Estimated by a model fitted to DFT

| formula | case | functional | remark | trap level Et − Ev (5+/3+) [eV] |
|---|---|---|---|---|
| sapphire (aluminium oxide) | defect pair of a S-for-O substitution and a Zr-for-Al substitution | surrogate HSE06 hybrid DFT | shallow levels aren't counted | 0.2 |